Compound, Symmetry, Case, Functional, Specific surface energy [J/m2]
intermetallic TaMnRuRh(331) slab, #216, -, ML-r²SCAN+rVV10, 2.96
lanthanum tantalum sulfide (LaTaS₃), #62, (010) surface plane, ML-r2SCAN meta-GGA, 0.76
MnBrAs₂(110) slab, #122, -, ML-r2SCAN meta-GGA, 0.25
calcium lead zirconium oxide (Ca₃PbZrO₇), #107, (101) surface plane, ML-r2SCAN meta-GGA, 0.90
calcium scandium sulfide (CaSc₂S₄), #10, (110) surface plane, ML-r²SCAN+rVV10, 0.72
ordered Hf₀.₆₂₅Ti₀.₃₇₅O₂(501) slab, #21, -, ML-r²SCAN+rVV10, 1.36
indium titanium oxide (InTi₄O₄), #12, (131) surface plane, ML-r2SCAN meta-GGA, 1.04
lithium nickel fluoride (Li₆NiF₈), #225, (100) surface plane, ML-r²SCAN+rVV10, 0.56
intermetallic NbRh₂Cu(001) slab, #123, -, ML-r2SCAN meta-GGA, 2.53
SmCo₃Si₄OsRh₂(101̄) slab, #12, -, ML-r2SCAN meta-GGA, 2.07
intermetallic RhPtZnAl(111) slab, #99, -, ML-r2SCAN meta-GGA, 1.83
ordered MgHf₀.₁₂₅Ti₀.₈₇₅O₃(101) slab, #87, -, ML-r2SCAN meta-GGA, 1.27